Source of all values: a machine-learned model estimating the named method's output, not calculations or measurements. Some random noise has been added.

For the energy of segregation (dopant at the optimal interface site minus dopant in the semiconductor) of an interface between Pt2Si and Si (111) containing interstitial sodium (remark: an idealized interface), ML-predicted r2SCAN yields -1.1 eV.
ML-predicted HSE06 predicts the binding energy (separated minus paired, all defects neutral) for substitutional palladium on the W site as a nearest neighbour of arsenic at a site normally held by W in WSe2 monolayer to be 1.4 eV.
For the (V_Si–Hf_Si) defect complex in zircon-type ZrSiO4, ML-predicted HSE06 gives the binding energy Eb (positive means attraction) for neutral defects as about 2.7 eV.
The value we adopt for the ML-predicted HSE06 total association energy (energy released when the vacancy and all dopants come together, all species neutral) of the SnN2V complex in diamond-cubic Ge (Fd-3m) is about 3.6 eV.
Turning to the lithium interstitial at the junction of Ni2Ge and Si (110) (remark: an idealized interface), the ML-predicted r2SCAN segregation energy (energy change on moving the dopant from inside the semiconductor to its most stable interface site) amounts to -1.0 eV.
